β-AlGaO3/β-Al1.5Ga0.5O3 on β-Al1.25In0.5Ga0.25O3(001) | an ML model of a dielectric-dependent hybrid+SOC (remark: this method failed a lab check) | barrier height for electrons going from β-AlGaO3 to β-Al1.5Ga0.5O3 0.36 eV
NaTaO3–BaTiO3 heterointerface, (001) orientation, at the in-plane lattice constant of K0.5Ag0.5TaO3 | an ML model of a dielectric-dependent hybrid+SOC (remark: this method failed a lab check) | barrier height for electrons going from NaTaO3 to BaTiO3 -0.51 eV
β-Al0.5In0.25Ga1.25O3–β-AlGa0.5In0.5O3 heterointerface, (−201) orientation, at the in-plane lattice constant of β-Al0.75Ga1.25O3 | an ML model of a dielectric-dependent hybrid+SOC (remark: this method failed a lab check) | barrier height for electrons going from β-Al0.5In0.25Ga1.25O3 to β-AlIn0.5Ga0.5O3 -0.02 eV
K0.5Ag0.5Ta0.5Nb0.5O3–Pb0.5Sr0.5HfO3 heterointerface, (001) orientation, at the in-plane lattice constant of La0.5Bi0.5Ga0.25Sc0.75O3 | an ML model of a dielectric-dependent hybrid+SOC (remark: this method failed a lab check) | barrier height for electrons going from K0.5Ag0.5Ta0.5Nb0.5O3 to Sr0.5Pb0.5HfO3 1.62 eV
PbTiO3–Y0.5La0.5InO3 heterointerface, (001) orientation, at the in-plane lattice constant of PrScO3 | an ML model of a dielectric-dependent hybrid+SOC (remark: this method failed a lab check) | barrier height for electrons going from PbTiO3 to La0.5Y0.5InO3 1.52 eV
LaSc0.5Y0.5O3/SrGeO3 on LaGaO3(001) | an ML model of a dielectric-dependent hybrid+SOC (remark: this method failed a lab check) | barrier height for electrons going from LaSc0.5Y0.5O3 to SrGeO3 -4.04 eV
Ba0.5Ca0.5SnO3/Sr0.5Ca0.5ZrO3 on PbZr0.5Ti0.5O3(001) | an ML model of a dielectric-dependent hybrid+SOC (remark: this method failed a lab check) | barrier height for electrons going from Ba0.5Ca0.5SnO3 to Sr0.5Ca0.5ZrO3 2.22 eV
β-Ga1.5Al0.5O3–β-In0.5Al1.5O3 heterointerface, (001) orientation, at the in-plane lattice constant of β-Al1.25Ga0.75O3 | an ML model of a dielectric-dependent hybrid+SOC (remark: this method failed a lab check) | barrier height for electrons going from β-Al0.5Ga1.5O3 to β-Al1.5In0.5O3 0.31 eV